Sc₅CoZn₄ (space group P4/mmm, tetragonal)
functional: ML-DFT-r2SCAN
heat of formation: -0.4 eV/atom

R-3m Ge4As2Te7(0001) on P-4m2 AlGaAs2(100) [zincblende (110)]
functional: ML-r2SCAN+rVV10 with HSE06 band edges
valence-band offset (Ge₄As₂Te₇ minus AlGaAs₂): 0.5 eV

BaPF (space group Cmcm, orthorhombic)
functional: ML-r2SCAN+rVV10
remark: without LO-TO splitting
maximum zone-center phonon frequency (no LO-TO splitting): 374 cm⁻¹

Sr5Y2O8 (space group Cmcm), (150) surface
functional: ML-DFT-r2SCAN
valence band maximum below the vacuum level: 3.8 eV

amorphous As22Ge15Se48Te15
functional: an ML model of a learned potential
specific mass: 4.4 g/cc

SnPN3 (space group Pnma), (112) surface
functional: ML-DFT-r2SCAN
specific surface energy: 1.0 J/m2

KEuSn₈I₁₇Br₂(100) slab (space group F222, orthorhombic), from the bulk band edges
functional: ML-r2SCAN+rVV10
valence band maximum below the vacuum level: 4.5 eV

bcc Cr, Cu as a dilute alloying solute
functional: ML-DFT-r2SCAN
enthalpy of solution from the pure element: 0.9 eV

BiCd–a-HfO₂ interface, with 7 interfacial O atoms per nm²
functional: ML-DFT-r2SCAN
remark: a learned potential made the glass
work of separation with slabs frozen at the interface geometry: 2.8 J/m2

Zr₂Ni₉Zn (space group P4/mmm, tetragonal)
functional: ML-DFT-r2SCAN
bulk modulus B: 189 GPa

hexagonal AuSn (10-10)/hexagonal CaAgP (10-10) Schottky contact
functional: ML-r2SCAN+rVV10 with HSE06 band edges
remark: this method failed a lab check
Schottky barrier to the conduction band: 0.2 eV

Bi₃AlTe₆ (space group Cm, monoclinic), v_{Te}⁰, Te-rich
functional: ML-r2SCAN+rVV10
energy of formation: 1.5 eV

(HfO₂)₀.₆₅₁(B₂O₃)₀.₁₄₃(SrO)₀.₂₀₆ glass
functional: ML-r2SCAN+rVV10
remark: a learned potential made the glass
gravimetric density: 7.0 g/cc

V₂C (space group P-3m1, trigonal)
functional: ML-DFT-r2SCAN
shear modulus G: 102 GPa

ErCo₁₂B₆ (space group R-3m, rhombohedral)
functional: ML-DFT-r2SCAN
plasma frequency ωp: 2.8 eV

C₁₇H₁₈O₂ (space group R3c, rhombohedral)
functional: ML-DFT-HSE06
remark: without LO-TO splitting
maximum zone-center phonon frequency (no LO-TO splitting): 3159 cm⁻¹

P213 ZrOS(110) on Fm-3m MgO(100)
functional: ML-r2SCAN+rVV10
remark: this method failed a lab check
interfacial work of separation: 0.7 J/m2

tetragonal ZnSnAs₂ (100) with a monoclinic Cu₂GeSe₃ (010) overlayer, fit 2
functional: ML-r2SCAN+rVV10
remark: this method failed a lab check
interfacial work of separation: 0.7 J/m2

(Ta₂O₅)₀.₇₅(Al₂O₃)₀.₂₅ glass
functional: ML-r2SCAN+rVV10
remark: a learned potential made the glass
Young's modulus: 95 GPa

TiGe2 on 6H-SiC(0001)
functional: ML-r2SCAN with HSE06 band edges
remark: this method failed a lab check
Schottky barrier to the conduction band: 0.9 eV

C7H9NO4Bi (space group P-1)
functional: ML-r2SCAN+rVV10
average electron effective mass: 4 mₑ

ZnIn₂SbP₅ (space group P-1, triclinic)
functional: ML-DFT-HSE06
predicted electronic band gap: 1.1 eV

hexagonal LiPd (10-11)/trigonal Pd₃P₂S₈ (0001) Schottky contact
functional: ML-r2SCAN+rVV10 with HSE06 band edges
remark: this method failed a lab check
Schottky barrier to the conduction band: 0.6 eV

Y3Ni2Sb3Se14 (space group R-3m)
functional: ML-DFT-r2SCAN
bulk modulus B: 36 GPa